formula, space group, system, functional, remark, result
monolayer PtTe2 on TiS2, -, -, ML-r²SCAN+rVV10 with HSE06 band edges, this method failed a lab check, electron barrier 1.03 eV
CuLi3O6(2-11) surface, P-1, -, ML-DFT-r2SCAN, -, ionization potential 5.74 eV
cadmium diphosphide, P4_32_12, nickel interstitial defect, "an ML model of the study of a defect (r²SCAN, against HSE06's band edges)", further charges may be stable, "defect's formation energy in mid-gap, under the growth that favours it 1.58 eV"
GaAlF6, R32, -, ML-DFT-r2SCAN, -, bulk modulus 56 GPa